At the ML-r²SCAN+rVV10 level, AgAsSe₃ [P1̄] shows an estimated VBM–CBM gap of 0.63 eV.

At the ML-r2SCAN level, BaCa3H4O4F4 [P21/m] shows an estimated VBM–CBM gap of 5.46 eV.

According to ML-r2SCAN, Sr₂NiPd₄Ga₃ [P4̄m2] has an estimated VBM–CBM gap of 0.00 eV.

At the ML-r²SCAN+U level, CaCoRh₂O₅ [Cmcm] shows an estimated VBM–CBM gap of 1.22 eV.

According to ML-r2SCAN, ZrScAu4 [P4/mmm] has an estimated VBM–CBM gap of 0.00 eV.

At the ML-r²SCAN+U level, Lu2NpO6 [P42/mnm] shows an estimated VBM–CBM gap of 2.54 eV.

According to ML-r2SCAN, ZrAl5Cu [Pnma] has an estimated VBM–CBM gap of 0.00 eV.

At the ML-r²SCAN+rVV10 level, Rb₂HgSiTe₄ [C2] shows an estimated VBM–CBM gap of 1.40 eV.